# Learned estimates of DFT results for known or invented materials (not calculations)

Calculations on cubic GaSb(110)/orthorhombic PdSe2(001) with ML-r²SCAN+rVV10 with HSE06 band edges yield an Ev(film) - Ev(substrate) of 0.3 eV.
With ML-r²SCAN, we obtain for ordered Ba0.5Ca0.5MgSi (space group No. 99) (remark: without LO-TO splitting) an ω_max(Γ) of 304 cm-1.
With ML-r²SCAN, we obtain for Se in Co at 450 K a free energy of grain boundary segregation of -0.8 eV.
Calculations on Cl incorporated on the O sublattice in Ca3Cu2O5 (space group No. 71) (at the allowed chemical potentials that minimize its formation energy) with ML-r²SCAN with HSE06 band edges (remark: further charges may be stable) yield a formation energy (EF = Eg/2) of 2.3 eV.
Calculations on the tetragonal ZrAl3(001)/tetragonal Ba3TiS5(001) contact with ML-r²SCAN+rVV10 with HSE06 band edges (remark: this method failed a lab check) yield a Schottky barrier to the conduction band of 0.5 eV.
Calculations on RbSrLiI2F2 (space group Cmcm) with ML-r²SCAN+rVV10 yield a conduction-band effective mass of 0.4 m_e.
Calculations on CsInSiO4 (space group No. 20) (temp. 300 K) with ML-r²SCAN yield a lattice thermal conductivity κ_pure of isotopically pure material of 1.2 W m⁻¹ K⁻¹.
Calculations on amorphous Ba–Hf–Zr–O (23.5 at.% Ba, 14.8 at.% Hf, 2.9 at.% Zr and 58.8 at.% O) with ML-r²SCAN+rVV10 (remark: a learned potential made the glass) yield a density of 6.5 g/cm3.
Calculations on Cs2La4O4Te3 (space group No. 139) with ML-r²SCAN yield a shear modulus G of 20 GPa.
Calculations on a F vacancy in YOF (space group No. 166) (at the allowed chemical potentials that minimize its formation energy) with ML-r²SCAN with HSE06 band edges (remark: further charges may be stable) yield a formation energy (EF = Eg/2) of -1.3 eV.
Calculations on the GaP0.5Sb0.5–Hg0.5625Cd0.4375Se0.9375Te0.0625 heterointerface, pseudomorphic on GaSb(001) with ML-HSE06+SOC (remark: this method failed a lab check) yield an Ec(second layer) - Ec(first layer) of -0.9 eV.
Calculations on the (100) face of Ca3LaO4 (space group No. 214) with ML-r²SCAN yield an electron work function of 2.8 eV.